Machine-learning estimates, not calculations

* cubic LaSn3(111) deposited on cubic CeO2(111): ML-r2SCAN+rVV10 (remark: this method failed a lab check: work of separation) work per unit area to separate the interface into two free surfaces 1.17 J m⁻²
* Pbcn W2C(010) on Cmcm Zr3AlN(010): ML-r2SCAN+rVV10 work per unit area to separate the interface into two free surfaces 4.64 J m⁻²
* cubic RuAl(110) deposited on cubic HfW2(100): ML-r2SCAN+rVV10 work per unit area to separate the interface into two free surfaces 4.66 J m⁻²
* Pnnm PtGe2(101) on Im-3m Cr(100): ML-r2SCAN+rVV10 work per unit area to separate the interface into two free surfaces 2.81 J m⁻²
* cubic Fe3O4(100) deposited on hexagonal Be(0001): ML-r2SCAN+rVV10 work per unit area to separate the interface into two free surfaces 1.59 J m⁻²